Neural-network predictions for materials that may not exist

Calculations on lithium gadolinium orthoborate [P-1] with ML-HSE06 yield a predicted E_gap of 6.6 eV.
Calculations on amorphous S-Ge-Si (22 at.% Ge and 11 at.% Si, balance S) with ML-r2SCAN+D3 (remark: a learned potential made the glass) yield a predicted Eg excluding tail states of 2.5 eV.
Calculations on Ge covered by a-La0.9Be0.1O1.45 with ML-r2SCAN with hybrid band edges (remark: a learned potential made the glass; this method failed a lab check) yield a barrier height for electrons going from Ge to La0.9Be0.1O1.45 of 2.8 eV.
Calculations on amorphous yttrium aluminum hafnium oxide (Al/(Y+Al+Hf) = 0.47, Hf/(Y+Al+Hf) = 0.04) with ML-r2SCAN (remark: a learned potential made the glass) yield a static relative permittivity εr of 14.
With ML-r2SCAN+rVV10, we obtain for CuAu(101) on anti-CdI2-structured Ta2C(01−12) (remark: this method failed a lab check) a separation work of 3.4 J m-2.
Calculations on Ge3Te4 [R-3m] with ML-r2SCAN+rVV10 yield a plasma frequency of 4.1 eV.
With ML-RPBE, we obtain for a (01-15)-oriented tantalum monoboride surface [R-3c] a hydrogen adsorption energy calculated with the RPBE functional of -0.8 eV.
With ML-HSE06+SOC, we obtain for the InxGa1−xAs (x = 0.9375)/AlAs1−xSbx (x = 0.25) heterojunction on a (110) GaAs substrate (remark: this method failed a lab check) a barrier height for holes going from In0.9375Ga0.0625As to AlAs0.75Sb0.25 of 0.4 eV.
With ML-r2SCAN+rVV10 with HSE06 band edges, we obtain for an anti-ThCr2Si2-type Gd2BiO2(101) contact on cubic MgS(100) (remark: this method failed a lab check; 4f levels left out) a barrier height ΦBn of 1.3 eV.
Calculations on Pd(001) on TaN-terminated ε-Fe2N-structured Ta2N(11−21) with ML-r2SCAN+rVV10 (remark: this method failed a lab check) yield a separation work of 4.6 J m-2.
Calculations on CoDyPdTe5 [P-1] with ML-r2SCAN yield an E_f of -0.6 eV per atom.
Calculations on Sb(0001) on Sr-ended SrHfO3(101) (orthorhombic perovskite structure) with ML-r2SCAN+rVV10 with HSE06 band edges yield a barrier height ΦBn of 3.8 eV.
With ML-r2SCAN, we obtain for a-ZrO2 with a Mg3Pd overlayer (remark: a learned potential made the glass) a W_sep (unrelaxed) of 1.9 J m-2.
Calculations on CoAl(110) on monoclinic tungsten trioxide-structured WO3(001) with ML-r2SCAN+rVV10 (remark: this method failed a lab check) yield a separation work of 1.1 J m-2.
With ML-r2SCAN+rVV10, we obtain for a (111)-oriented CrHfO7Ti surface [P4/mbm] an E_vac − E_VBM of 7.7 eV.
Calculations on Ag2Cl6RbSc [R3] with ML-r2SCAN+rVV10 yield an effective mass of electrons of 5 mₑ.
Calculations on O6Ti2Zr [C2/m] with ML-G0W0 with spin-orbit coupling yield a predicted E_gap of 4.8 eV.
With ML-r2SCAN with HSE06 band edges, we obtain for Sn on the Bi site (Sn_Bi) in BiO6ScSr2 [P21/c] (remark: further charges may be stable) a (0/−1) acceptor level above the valence band of 1.0 eV.
Calculations on N in Mo at 550 K with ML-r2SCAN yield a free energy of grain boundary segregation of -2.2 eV.
With ML-r2SCAN with HSE06's shift, we obtain for amorphous Se-Ge-Te (35 at.% Ge and 22 at.% Te, balance Se) (remark: a learned potential made the glass; this method failed a lab check) a predicted Tauc optical gap of 1.0 eV.
With ML-r2SCAN+rVV10, we obtain for BaMgSbF [P4/nmm] a G of 26 GPa.
Calculations on Pm-3m MgPd(110) on P4/nmm CaHI(001) with ML-r2SCAN+rVV10 (remark: this method failed a lab check) yield an ideal work of separation (W_sep) of 0.3 J m-2.
With ML-r2SCAN, we obtain for amorphous SiMgON (28.2 at.% Si, 8.4 at.% Mg, 60.2 at.% O and 3.2 at.% N) (remark: a learned potential made the glass) a per-atom formation energy of -2.8 eV per atom.
Calculations on Ni with I in solid solution (400 K) with ML-r2SCAN yield a free energy of grain boundary segregation of -1.4 eV.